Compound; Symmetry; Case; Functional; Remark; Result
Na2LiCa6Sb3O18; P-1, No. 2; -; ML-DFT (r2SCAN); -; E_form -2.2 eV/atom
Ge-doped Ta2O5 glass (10 cation % Ge); -; -; ML-r2SCAN+rVV10; a learned potential made the glass; Young's modulus 90 GPa
C13H10O3S4; P-1, No. 2; S_C defect, in the growth that favours it most; ML-r2SCAN with HSE06 band edges; further charges may be stable; E_form (EF at midgap) 0.6 eV
stack with a mixed oxide of niobium (75%) and promethium (25%) between amorphous SiO2 and amorphous HfO2; -; -; ML-DFT (r2SCAN); "a learned potential made the glass; this method failed a lab check; the HfO2 is largely crystalline"; ΔVT -0.23 V